# Properties predicted by machine learning (not simulated directly)

(001) monoclinic Sc2BaSiGe2O10 surface (space group P21/m, monoclinic) / ML-r²SCAN / VBM depth below vacuum 6.0 eV
cubic Li13As4N10Cl3 (space group Fm-3m, cubic) / ML-r²SCAN / effective hole mass 2.7 mₑ